# Learned estimates of DFT results (not simulated directly)

Formula  Symmetry  Functional  Remark  Result
Ba2GaMnPd6  R-3m  ML-r²SCAN  -  elastic modulus c33 127 GPa
amorphous Ge32As20Hf18Se30  -  ML-r²SCAN+rVV10  a learned potential made the glass  mean number of nearest neighbours 4.3
AlGa5Mg6  Immm  ML-r²SCAN  -  estimated band gap in the presence of spin-orbit coupling 0.00 eV
Cu3MgP2  C2/m  ML-r²SCAN  -  mean sound speed 2.94 km s⁻¹
Bi6Ca3O4Sc4Te18Y  Cc  ML-r²SCAN  -  magnetic moment per atom 0.000 μB per atom
amorphous Cu71Al29 oxynitride with 8% N  -  ML-r²SCAN+rVV10  a learned potential made the glass  bond length averaged over all bonds 2.017 Å
Sc2RuRhP2O2  P-4m2  ML-r²SCAN  -  ρ0λ along the best axis 17.4 ×10⁻¹⁶ Ω m²
BiCMgSc2  P4/mmm  ML-r²SCAN  -  g(EF) 0.375 per eV per atom